Estimates for ideal, clean interfaces

When Fd-3m LaRh2(111) on Fm-3m Ag(100) is calculated with ML-r2SCAN+rVV10, the W_sep is 2.1 J m⁻².

We ran ML-r2SCAN+rVV10 on a C15 YNi2 (100)/cubic Ir (111) junction and found that its W_sep is 4.4 J m⁻².

We ran ML-r2SCAN+rVV10 on an orthorhombic ScSi (111)/fcc Pt (111) junction and found that its W_sep is 4.4 J m⁻².

We ran ML-r2SCAN+rVV10 on a TiSi2 (111) [Fddd]/CsCl-type ThTe (100) junction and found that its W_sep is 3.4 J m⁻².

When Cu3Au (111) bonded to β-gallia-structured Al2O3 (100) is calculated with ML-r2SCAN+rVV10 (remark: this method failed a lab check: a work of adhesion's change between two substrates), the W_sep is 0.6 J m⁻².

We ran ML-r2SCAN+rVV10 on a hexagonal SrPd5 (0001)/Td-WTe2 (001) junction and found that its W_sep is 1.5 J m⁻².

We ran ML-r2SCAN+rVV10 on a cubic YMg (100)/hexagonal NbN (10-11) junction and found that its W_sep is 3.3 J m⁻².

When a monoclinic NbAs2 (20-1)/L10 MnPt (110) junction is calculated with ML-r2SCAN+rVV10, the W_sep is 2.7 J m⁻².

When a ZrSi2-type HfGe2 (010)/cubic LaZn (111) junction is calculated with ML-r2SCAN+rVV10, the W_sep is 2.5 J m⁻².

We ran ML-r2SCAN+rVV10 on a fcc Cu (111)/cubic V3Sb (111) junction and found that its W_sep is 3.1 J m⁻².

We ran ML-r2SCAN+rVV10 on Sc (0001) bonded to quartz-structured SiO2 (0001) (remark: this method failed a lab check: a work of adhesion's change between two substrates) and found that its W_sep is 0.4 J m⁻².

We ran ML-r2SCAN+rVV10 on a CsCl-type NdHg (100)/tetragonal Cu2HgSiTe4 (001) junction (remark: this method failed a lab check: work of separation) and found that its W_sep is 2.4 J m⁻².

When a tetragonal CoGa3 (111)/zinc-blende AlSb (111)A junction is calculated with ML-r2SCAN+rVV10 (remark: this method failed a lab check: work of separation), the W_sep is 1.5 J m⁻².

We ran ML-r2SCAN+rVV10 on Ni (001) bonded to B-ended TiB2 (0001) (remark: this method has passed no lab check, and failed one on pairs that react) and found that its W_sep is 5.7 J m⁻².

When a tetragonal SmSF (001)/tetragonal AgIn5Se8 (001) junction is calculated with ML-r2SCAN+rVV10, the W_sep is 0.3 J m⁻².

When a trigonal Nd2O2Se (0001)/hexagonal K3Sb (10-10) junction is calculated with ML-r2SCAN+rVV10, the W_sep is 0.3 J m⁻².

We ran ML-r2SCAN+rVV10 on Pm-3m Ba3SnO(110) on F-43m ZrCoBi(110) (remark: this method failed a lab check: work of separation) and found that its W_sep is 1 J m⁻².

When a rhombohedral PdCoO2 (0001)/rhombohedral InF3 (11-20) junction is calculated with ML-r2SCAN+rVV10 (remark: this method failed a lab check: work of separation), the W_sep is 1.7 J m⁻².

We ran ML-r2SCAN+rVV10 on a L12 NbRh3 (111)/tetragonal WSi2 (110) junction and found that its W_sep is 5 J m⁻².

When a L12 Ni3Si (110)/orthorhombic CaZrO3 (010) junction is calculated with ML-r2SCAN+rVV10 (remark: this method failed a lab check: work of separation), the W_sep is 1.8 J m⁻².

When Rh (001) bonded to Hf-ended HfB2 (0001) is calculated with ML-r2SCAN+rVV10 (remark: this method has passed no lab check, and failed one on pairs that react), the W_sep is 6.6 J m⁻².

We ran ML-r2SCAN+rVV10 on a tetragonal HgI2 (001)/tetragonal Sr4As2O (001) junction and found that its W_sep is 0.7 J m⁻².

We ran ML-r2SCAN+rVV10 on P6/mmm YCu5(10-10) on I-42m Zr3GeO8(101) (remark: this method failed a lab check: work of separation) and found that its W_sep is 2 J m⁻².

When P-3m1 Sc2C(01-11) on F-43m GaN(110) is calculated with ML-r2SCAN+rVV10 (remark: this method failed a lab check: work of separation), the W_sep is 2.8 J m⁻².